β-AlGaO3–β-(Al0.75Ga0.25)2O3 heterointerface (substrate: β-Ga2O3(−201))
functional: an ML model of a dielectric-dependent hybrid+SOC
remark: this method failed a lab check
hole barrier from the first layer into the second: 0.18 eV

amorphous As–Sb–Te–Se (7 at.% As, 18 at.% Sb, 30 at.% Te and 45 at.% Se)
functional: ML-r2SCAN+rVV10
remark: a learned potential made the glass
formation energy: -0.03 eV/atom

Bi3Np3Sr6RaO20 in C2/m
functional: ML-r²SCAN
mean electron mass: 14.9 electron masses

B2O5P in P-1, Vac_P
functional: ML-r2SCAN with HSE06 band edges
remark: further charges may be stable
transition level above valence band (+1/0): 1.85 eV

thallium copper selenide TlCu3Se2 in C2/m, neutral Vac_Se, Se-rich growth conditions
functional: ML-r2SCAN+rVV10
defect formation energy: 2.13 eV

ordered Mg0.25Cd0.75Sb2 in Cc, at T = 300 K
functional: ML-r²SCAN
isotopically pure lattice thermal conductivity: 1.50 W/(m K)

Al0.6875Ga0.3125As0.5Sb0.5–InGaAs (81.25% In) heterointerface (substrate: InP(001))
functional: ML-HSE06+SOC
remark: this method failed a lab check
hole barrier from the first layer into the second: 0.01 eV

Sn3GeP4S14 in Pmc2_1
functional: ML-r²SCAN
bulk modulus: 14.7 GPa

potassium manganese zinc arsenide K3Mn5Zn2As6 in P4_2/mmc
functional: ML-r²SCAN
remark: without LO-TO splitting
top optical phonon: 264 cm⁻¹

Cu2B2Sn3S in Pmn2_1
functional: ML-HSEsol
estimated band gap: 0.00 eV

InAsS2 in P2_1/c, (11-1)-oriented surface
functional: ML-r²SCAN
ionization potential: 5.49 eV

Nb5Sr3 in I4/mcm, (102) surface
functional: ML-r²SCAN
work function: 2.76 eV

Ba5Nb4O15(0001) (P-3m1)/LiI(100) (Fm-3m)
functional: ML-r2SCAN+rVV10 with HSE06 band edges
valence offset (film less substrate): -1.29 eV

lead molybdenum selenide Pb3Mo15Se19 in P2_1/m, (10-1)-oriented surface
functional: ML-r²SCAN
adsorption energy of S by r2SCAN: -0.10 eV

strontium gallium tungsten oxide Sr2GaWO6 in R-3
functional: ML-HSE
electronic permittivity: 4.55

NaHIBr in Cm
functional: ML-r2SCAN+rVV10
estimated band gap: 4.28 eV

Ni4O9As2 in P-1, (010)-oriented surface
functional: ML-r²SCAN
ionization potential: 6.06 eV

SnO2(110) (P4_2/mnm) covered by ZrO2(100) (P4_2/nmc)
functional: ML-r2SCAN+rVV10
remark: this method failed a lab check
work of separation: 1.66 J/m²

FePt4 in I4/m, (100) surface
functional: ML-r²SCAN
work function: 4.99 eV

film of Y5Si3(10-10) (P6_3/mcm) on HgCdTe2(001) (P-4m2) [zincblende (100)]
functional: ML-r2SCAN+rVV10 with HSE06 band edges
remark: this method failed a lab check
electron barrier: -0.29 eV

Sc0.7Ta0.3O1.8–1L-MoTe2 interface
functional: ML-r2SCAN with hybrid band edges
remark: a learned potential made the glass; this method failed a lab check
electron barrier: 1.60 eV

calcium erbium oxide Ca2Er2O5 in C2/m
functional: ML-r²SCAN
energy of formation: -3.55 eV per atom

PdGe4P3 in P-43m
functional: ML-HSE
estimated band gap: 0.00 eV

SiO2/HfO2 (amorphous, oxide dipole layer with Ca/Ce = 75/25)
functional: ML-r²SCAN
remark: a learned potential made the glass; this method failed a lab check; the HfO2 is largely crystalline
threshold shift: -0.752 V